Surrogate-model predictions

Si (silicon), Be interstitial complexed with Ag on a lattice site (Be<sub>i</sub>–Ag<sub>Si</sub>) by ML-estimated HSE (remark: shallow levels aren't counted) => (0/-) acceptor level above the valence band 0.88 eV
monoclinic zirconia, Cl interstitial complexed with Mo replacing Zr (Cl<sub>i</sub>–Mo<sub>Zr</sub>) by ML-predicted HSE (remark: shallow levels aren't counted) => (2+/+) double donor level above the valence band 2.47 eV